| crystal | theory | Schottky barrier height for electrons [eV] |
|---|---|---|
| LaAlO₃(101̄0) (rhombohedral perovskite type) with a Hf(0001) overlayer | ML-r2SCAN+rVV10 with HSE06 band edges | 1.2 |
| Ga₂O₃(010) (β-gallia structure) with an Ir(001) overlayer | ML-r2SCAN+rVV10 with HSE06 band edges | 1.3 |
| KCl(110) (rock salt type) with an Ir(111) overlayer | ML-r2SCAN+rVV10 with HSE06 band edges | 3.3 |
| Y₂O₃(110) (bixbyite type) with a Ni(111) overlayer | ML-r2SCAN+rVV10 with HSE06 band edges | 2.5 |
| Li₂O(111) (antifluorite type) with an Ag(001) overlayer | ML-r2SCAN+rVV10 with HSE06 band edges | 4.8 |
| Sr-terminated SrHfO₃(010) (orthorhombic perovskite type) with a Sb(0001) overlayer | ML-r2SCAN+rVV10 with HSE06 band edges | 3.8 |
| WO₃(001) (monoclinic tungsten trioxide type) with an AgMg(110) overlayer | ML-r2SCAN+rVV10 with HSE06 band edges | 0.1 |
| InTaO₄(010) (wolframite type) with a TiN(001) overlayer | ML-r2SCAN+rVV10 with HSE06 band edges | 1.1 |
| KCl(110) (rock salt type) with a Cd(0001) overlayer | ML-r2SCAN+rVV10 with HSE06 band edges | 2.6 |
| NaF(110) (rock salt type) with a Cu(001) overlayer | ML-r2SCAN+rVV10 with HSE06 band edges | 3.4 |
| Re(0001) on WO3(001) (monoclinic tungsten trioxide structure) | ML-r2SCAN+rVV10 with HSE06 band edges | 0.2 |
| Zr(0001) on CaCO3(10−14) (calcite structure) | ML-r2SCAN+rVV10 with HSE06 band edges | 2.4 |
| Zr-terminated SrZrO₃(101) (orthorhombic perovskite type) with an In(101) overlayer | ML-r2SCAN+rVV10 with HSE06 band edges | 1.6 |
| CaCO₃(101̄4) (calcite type) with a CuAu(101) overlayer | ML-r2SCAN+rVV10 with HSE06 band edges | 4.0 |
| GaPO₄(011̄2) (berlinite type) with an Al(111) overlayer | ML-r2SCAN+rVV10 with HSE06 band edges | 2.0 |
| LiF(110) (rock salt type) with a CuAu(101) overlayer | ML-r2SCAN+rVV10 with HSE06 band edges | 6.3 |